I4/mmm WSi2(001) on P21/m ZrS3(001) was studied in ML-r2SCAN+rVV10 with HSE06 band edges (remark: this method failed a lab check), where its electron barrier height equals 0.26 eV.

Within ML-r2SCAN+rVV10 with HSE06 band edges, CaGe2O5(010) contacted by TaP(001) (remark: this method failed a lab check) is found to have an electron barrier height of 0.60 eV.

Within ML-r2SCAN+rVV10 with HSE06 band edges, TiO2(110) (P4_2/mnm) contacted by LaMg2(110) (remark: this method failed a lab check) is found to have an electron barrier height of 0.32 eV.

Within ML-r2SCAN+rVV10 with HSE06 band edges, RbO(011) contacted by Ta(111) (remark: this method failed a lab check) is found to have an electron barrier height of 2.43 eV.

Within ML-r2SCAN+rVV10 with HSE06 band edges, Fm-3m YH2(111) on P4/nmm CaHBr(001) (remark: this method failed a lab check) is found to have an electron barrier height of 0.37 eV.

Ba2TiSi2O8(100) contacted by LaRu2(110) was studied in ML-r2SCAN+rVV10 with HSE06 band edges (remark: this method failed a lab check), where its electron barrier height equals 0.95 eV.

rhombohedral SnTe(11-20) contacted by hexagonal NbN(10-11) was studied in ML-r2SCAN+rVV10 with HSE06 band edges (remark: this method failed a lab check), where its electron barrier height equals 0.25 eV.

Within ML-r2SCAN+rVV10 with HSE06 band edges, In2O3(100) contacted by ScRh3(110) (remark: this method failed a lab check) is found to have an electron barrier height of -0.39 eV.

Within ML-r2SCAN+rVV10 with HSE06 band edges, P6/mmm VB2(10-11) on Fm-3m SrF2(111) (remark: this method failed a lab check) is found to have an electron barrier height of 3.18 eV.

P-3m1 Sc2C(01-11) on I41/amd ZrSiO4(110) was studied in ML-r2SCAN+rVV10 with HSE06 band edges (remark: this method failed a lab check), where its electron barrier height equals 1.15 eV.

Within ML-r2SCAN+rVV10 with HSE06 band edges, LaCuO2(01-12) contacted by PaN(100) (remark: this method failed a lab check) is found to have an electron barrier height of 0.76 eV.

Within ML-r2SCAN+rVV10 with HSE06 band edges, tetragonal BaTiO3(100) contacted by Ba3SnO(111) (remark: this method failed a lab check) is found to have an electron barrier height of 0.05 eV.